Estimates for ideal, clean interfaces

## film of rhombohedral BaTiO$_{3}$(11$\bar{2}$0) on Ga$_{2}$AsP(100) [zincblende (110)]
ML-estimated r2SCAN+rVV10 results
ideal work of separation: 1.3 J/m2

## film of BaAg$_{2}$(121) on TaMoN(001)
ML-estimated r2SCAN+rVV10 results
ideal work of separation: 1.2 J/m2

## film of hexagonal YSi$_{2}$(10$\bar{1}$0) on Ti$_{4}$O$_{5}$(100)
ML-estimated r2SCAN+rVV10 results
ideal work of separation: 1.9 J/m2

## film of ZrSi(001) on Sc$_{2}$C(0001)
ML-estimated r2SCAN+rVV10 results
ideal work of separation: 2.4 J/m2

## film of Cs$_{2}$PtC$_{2}$(10$\bar{1}$0) on tetragonal BaTiO$_{3}$(110)
ML-estimated r2SCAN+rVV10 results
ideal work of separation: 0.4 J/m2

## film of Cu(111) on NaYS$_{2}$(0001)
ML-estimated r2SCAN+rVV10 results
remark: this method failed a lab check: work of separation
ideal work of separation: 0.4 J/m2

## film of Co$_{2}$Si(001) on Bi$_{4}$Se$_{3}$(0001)
ML-estimated r2SCAN+rVV10 results
ideal work of separation: 1.8 J/m2

## P-3m1 Ag2F(10-10) on Fm-3m Au(100)
ML-estimated r2SCAN+rVV10 results
ideal work of separation: 1.8 J/m2